Estimates, from a fitted model

# ML-estimated forbidden gap [electron volts]
GaSe0.24S0.76 = 2.47
BaSm0.95Nd0.05CoS4 = 1.41
Cu1.85Li0.15CdGeS4 = 1.98
RbTbCdSe1.8Te1.2 = 2.07
SrSn6N7.9P0.1 (Imm2) = 1.66
EuLuCuS3 = 1.96
SrMn(AsO4)2 = 2.15
B2Ba4SO10 (P21/c) = 4.72